Surrogate-model predictions (not calculations).

| Compound | Functional | Remark | Result |
|---|---|---|---|
| P213 RuSi(110) on I41/a CaWO4(001) | ML-r2SCAN+rVV10 with HSE06 band edges | - | valence band offset (RuSi relative to CaWO₄) 4.25 eV |
| Pnma MoO3(100) on Pnma Sr2Sn(001) | ML-r2SCAN+rVV10 with HSE06 band edges | - | valence band offset (MoO₃ relative to Sr₂Sn) -2.96 eV |
| monoclinic Ta₂O₅ (100) grown on orthorhombic AlGaN₂ (010) [wurtzite (10-10)] | ML-r2SCAN+rVV10 with HSE06 band edges | - | valence band offset (Ta₂O₅ relative to AlGaN₂) -1.22 eV |
| Fm-3m BaS(100) on R-3m RbLuSe2(11-20) | ML-r2SCAN+rVV10 with HSE06 band edges | - | valence band offset (BaS relative to RbLuSe₂) -0.72 eV |
| tetragonal HgCdTe₂ (112) [zincblende (110)] grown on cubic Si (100) | ML-r2SCAN+rVV10 with HSE06 band edges | - | valence band offset (HgCdTe₂ relative to Si) -0.17 eV |
| cubic Mg₂Ge (110) grown on hexagonal SrP (101̄0) | ML-r2SCAN+rVV10 with HSE06 band edges | - | valence band offset (Mg₂Ge relative to SrP) 0.57 eV |
| rhombohedral AlF₃ (112̄0) grown on cubic InP (110) | ML-r2SCAN+rVV10 with HSE06 band edges | - | valence band offset (AlF₃ relative to InP) -6.72 eV |
| cubic TiPtGe (110) grown on cubic LaAlO₃ (110) | ML-r2SCAN+rVV10 with HSE06 band edges | - | valence band offset (TiPtGe relative to LaAlO₃) 3.51 eV |
| monoclinic Bi₂Se₃O₁₀ (100) grown on trigonal SiO₂ (101̄1), coincidence cell 2 | ML-r2SCAN+rVV10 with HSE06 band edges | - | valence band offset (Bi₂Se₃O₁₀ relative to SiO₂) 1.07 eV |
| orthorhombic CaTiO₃ (010) grown on monoclinic Zn₂V₂O₇ (110) | ML-r2SCAN+rVV10 with HSE06 band edges | - | valence band offset (CaTiO₃ relative to Zn₂V₂O₇) 0.38 eV |
| columbite CaNb₂O₆ (010) grown on rhombohedral NaTlO₂ (101̄4) | ML-r2SCAN+rVV10 with HSE06 band edges | - | valence band offset (CaNb₂O₆ relative to NaTlO₂) -0.66 eV |
| cubic SrSe (100) grown on hexagonal WSe₂ (0001) | ML-r2SCAN+rVV10 with HSE06 band edges | - | valence band offset (SrSe relative to WSe₂) 0.07 eV |
| F-43m GaAs(110) on R-3m Sr2NI(0001) | ML-r2SCAN+rVV10 with HSE06 band edges | - | valence band offset (GaAs relative to Sr₂NI) 1.07 eV |
| F-43m GaP(110) on C2/c LuNbO4(010) | ML-r2SCAN+rVV10 with HSE06 band edges | - | valence band offset (GaP relative to LuNbO₄) 3.50 eV |
| P-3m1 HfS2(0001) on I-42d CuBS2(101), fit 3 | ML-r2SCAN+rVV10 with HSE06 band edges | - | valence band offset (HfS₂ relative to CuBS₂) -0.93 eV |
| orthorhombic Sr₂In₂O₅ (100) grown on cubic InP (111)A, coincidence cell 4 | ML-r2SCAN+rVV10 with HSE06 band edges | - | valence band offset (Sr₂In₂O₅ relative to InP) -0.38 eV |
| F-43m BeTe(110) on P41212 TeO2(101) | ML-r2SCAN+rVV10 with HSE06 band edges | - | valence band offset (BeTe relative to TeO₂) 2.50 eV |
| C-type Lu₂O₃ (100) grown on rhombohedral ZnPtF₆ (011̄2) | ML-r2SCAN+rVV10 with HSE06 band edges | - | valence band offset (Lu₂O₃ relative to ZnPtF₆) 1.72 eV |
| trigonal CaCd₂As₂ (0001) grown on orthorhombic MgB₇ (001), coincidence cell 2 | ML-r2SCAN+rVV10 with HSE06 band edges | - | valence band offset (CaCd₂As₂ relative to MgB₇) 0.71 eV |
| cubic ScPtSb (110) grown on C-type Lu₂O₃ (100) | ML-r2SCAN+rVV10 with HSE06 band edges | - | valence band offset (ScPtSb relative to Lu₂O₃) 3.96 eV |
| hexagonal CdS (112̄0) grown on α-Rh₂O₃ (0001) | ML-r2SCAN+rVV10 with HSE06 band edges | - | valence band offset (CdS relative to Rh₂O₃) -0.34 eV |
| cubic LaN (100) grown on TiO₂ (100) (P4₂/mnm) | ML-r2SCAN+rVV10 with HSE06 band edges | - | valence band offset (LaN relative to TiO₂) 2.82 eV |
| 4H SiC (101̄0) grown on wurtz-stannite Cu₂CdSiS₄ (110) | ML-r2SCAN+rVV10 with HSE06 band edges | - | valence band offset (SiC relative to Cu₂CdSiS₄) -0.51 eV |
| I4/mmm Tb2O2Te(103) on Fd-3m Y2Ti2O7(110) | ML-r2SCAN+rVV10 with HSE06 band edges | 4f levels left out | valence band offset (Tb₂O₂Te relative to Y₂Ti₂O₇) 3.22 eV |
| zircon-type GdVO₄ (110) grown on orthorhombic AlGaN₂ (100) [wurtzite (11-20)] | ML-r2SCAN+rVV10 with HSE06 band edges | 4f levels left out | valence band offset (GdVO₄ relative to AlGaN₂) -1.87 eV |
| cubic CaS (100) grown on trigonal GeO₂ (101̄1) | ML-r2SCAN+rVV10 with HSE06 band edges | - | valence band offset (CaS relative to GeO₂) 2.42 eV |
| Pnma PbBr2(001) on P63/mmc WS2(0001) | ML-r2SCAN+rVV10 with HSE06 band edges | - | valence band offset (PbBr₂ relative to WS₂) -1.31 eV |
| Fm-3m RbH(100) on P4/nmm PrSF(001), fit 2 | ML-r2SCAN+rVV10 with HSE06 band edges | 4f levels left out | valence band offset (RbH relative to PrSF) 1.79 eV |
| Pca21 ZrO2(110) on R-3m Ge4As2Te7(0001) | ML-r2SCAN+rVV10 with HSE06 band edges | - | valence band offset (ZrO₂ relative to Ge₄As₂Te₇) -2.52 eV |
| orthorhombic Sb₂Se₃ (101) grown on orthorhombic PdSe₂ (001) | ML-r2SCAN+rVV10 with HSE06 band edges | - | valence band offset (Sb₂Se₃ relative to PdSe₂) -0.72 eV |
| R-3m TlErS2(0001) on Pbcn MgTe2O5(010) | ML-r2SCAN+rVV10 with HSE06 band edges | 4f levels left out | valence band offset (TlErS₂ relative to MgTe₂O₅) 2.26 eV |
| loellingite FeAs₂ (010) grown on hexagonal ZnSe (101̄0) | ML-r2SCAN+rVV10 with HSE06 band edges | - | valence band offset (FeAs₂ relative to ZnSe) 0.31 eV |